Properties predicted by machine learning (not simulated directly).

Crystal & Space group & System & Method & Surface energy [J/m2] \\
\hline
monoclinic PdNaTe & P2_1/m, No. 11 & (001) facet & ML-r²SCAN+rVV10 & 0.40 \\
TaSb2Zn & P21/c & (10-1) surface & ML-r2SCAN & 0.55 \\
tetragonal CoCrErGe2 & P4/nmm, No. 129 & (110) facet & ML-r2SCAN & 1.57 \\
CdMnGa4Se8 & P-4 & (100) surface & ML-r²SCAN+rVV10 & 0.65 \\
monoclinic InCuTeS & Cc, No. 9 & (11-1) facet & ML-r2SCAN & 0.40 \\
monoclinic GaZn5Ti4 & C2/m, No. 12 & (100) facet & ML-r2SCAN & 1.66 \\
orthorhombic Th3LaN4 & Cmmm, No. 65 & (111) facet & ML-r2SCAN & 1.24 \\
tetragonal TiLi4Se4 & I-42m, No. 121 & (102) facet & ML-r2SCAN & 0.33 \\